Values estimated by a neural network for materials that may not exist (not first-principles results).

When YGaTeSe in R3m is calculated with ML-r²SCAN+rVV10, the ⟨ω_ph⟩ is 118 cm-1.
When Hf2OPo3 in P-3m1 is calculated with ML-r²SCAN+rVV10, the width of the widest forbidden frequency range between phonon bands is 129 cm-1.
When a cubic SrF2 (110)/SiC (100) [F-43m] stack is calculated with ML-r²SCAN+rVV10, the interfacial dipole shift is -3.2 eV.
We ran ML-r²SCAN+rVV10 on FrPrGeSeS3 in P21 and found that its m_h* (∥ c) is 4 m₀.
We ran ML-r²SCAN+rVV10 on SrEu2GaO in P4/mmm and found that its solar absorptance α_s (opaque) is 57 %.
When Y8RuAg2 in C2/m is calculated with ML-r²SCAN, the imaginary part of the interband dielectric function at 0.75 eV is 40.
We ran ML-r²SCAN on UMgGeSe in Cm and found that its density of states at the Fermi level is 0.24 per eV per atom.
When stannic iodide (SnI4) in I41/amd is calculated with ML-r²SCAN, the lower limit of lattice thermal conductivity is 0.20 W/m·K.
When YNi/GaN (000-1) is calculated with ML-r²SCAN with HSE06 band edges (remark: this method failed a lab check), the Schottky barrier to the valence band is 2.7 eV.
When Zn4As2S in P42/nmc is calculated with ML-r²SCAN+rVV10, the cell volume per atom is 20 Å³ per atom.
We ran ML-r²SCAN+U on CoGaAlO4 in P41 and found that its estimated a_V (lowest direct gap) is -5.1 eV.
We ran ML-r²SCAN shifted to the HSE06 gap on Cs4Rb6Ca5Cd5As10 in Amm2 and found that its zero-frequency electronic birefringence Δn(0) is 0.19.